# ML estimates (not first-principles results)

[an ML model of a dielectric-dependent hybrid+SOC] NaSbO3/La0.5Y0.5Sc0.5Lu0.5O3 interface grown on KSbO3(001) (remark: this method failed a lab check): conduction band offset of La0.5Y0.5Sc0.5Lu0.5O3 with respect to NaSbO3 = 3.9 eV
[an ML model of a dielectric-dependent hybrid+SOC] β-(AlxGa1−x)2O3 (x = 0.375)/β-(AlxIn1−x)2O3 (x = 0.75) interface grown on β-Al1.25Ga0.75O3(−201) (remark: this method failed a lab check): conduction band offset of β-Al1.5In0.5O3 with respect to β-Al0.75Ga1.25O3 = 0.3 eV
[an ML model of a dielectric-dependent hybrid+SOC] SrSnxTi1−xO3 (x = 0.5)/NaTaxNb1−xO3 (x = 0.5) interface grown on BiScO3(001) (remark: this method failed a lab check): conduction band offset of NaTa0.5Nb0.5O3 with respect to SrSn0.5Ti0.5O3 = -1.3 eV
[an ML model of a dielectric-dependent hybrid+SOC] BiScO3/PbZrO3 on Sr0.5Pb0.5TiO3(001) (remark: this method failed a lab check): conduction band offset of PbZrO3 with respect to BiScO3 = -0.3 eV
[an ML model of a dielectric-dependent hybrid+SOC] SrSn0.5Ti0.5O3/LaAl0.5In0.5O3 on CaTiO3(001) (remark: this method failed a lab check): conduction band offset of LaAl0.5In0.5O3 with respect to SrSn0.5Ti0.5O3 = 1.3 eV
[an ML model of a dielectric-dependent hybrid+SOC] KTaO3/LaxY1−xScO3 (x = 0.5) interface grown on KNbO3(001) (remark: this method failed a lab check): conduction band offset of La0.5Y0.5ScO3 with respect to KTaO3 = 2.6 eV
[an ML model of a dielectric-dependent hybrid+SOC] SrGeO3/SrZrxHf1−xO3 (x = 0.75) interface grown on PbHfO3(001) (remark: this method failed a lab check): conduction band offset of SrZr0.75Hf0.25O3 with respect to SrGeO3 = 3.4 eV
[an ML model of a dielectric-dependent hybrid+SOC] AgNbO3/BiAlO3 on NaTaO3(001) (remark: this method failed a lab check): conduction band offset of BiAlO3 with respect to AgNbO3 = 0.3 eV
[an ML model of a dielectric-dependent hybrid+SOC] YInO3/NaTaO3 interface grown on KTaO3(001) (remark: this method failed a lab check): conduction band offset of NaTaO3 with respect to YInO3 = -1.0 eV
[an ML model of a dielectric-dependent hybrid+SOC] NaTaxSb1−xO3 (x = 0.25)/SrSnO3 interface grown on YAl0.25Lu0.75O3(001) (remark: this method failed a lab check): conduction band offset of SrSnO3 with respect to NaTa0.25Sb0.75O3 = 0.5 eV
[an ML model of a dielectric-dependent hybrid+SOC] BaxSr1−xTiO3 (x = 0.5)/SrxPb1−xSnO3 (x = 0.5) interface grown on SrTiO3(001) (remark: this method failed a lab check): conduction band offset of Sr0.5Pb0.5SnO3 with respect to Ba0.5Sr0.5TiO3 = 0.4 eV
[an ML model of a dielectric-dependent hybrid+SOC] β-(AlxGa1−x)2O3 (x = 0.625)/β-Al1.25In0.25Ga0.5O3 interface grown on β-Al0.75Ga1.25O3(−201) (remark: this method failed a lab check): conduction band offset of β-Al1.25In0.25Ga0.5O3 with respect to β-Al1.25Ga0.75O3 = -0.3 eV